Properties predicted by machine learning for possibly hypothetical materials (not calculations).

[ML-r²SCAN with HSE06's shift] amorphous Al-Si-O-N (cation ratio Al:Si = 76:24, N/(N+O) = 0.57) (remark: a learned potential made the glass; this method failed a lab check): predicted Eg (Tauc) = 4.52 eV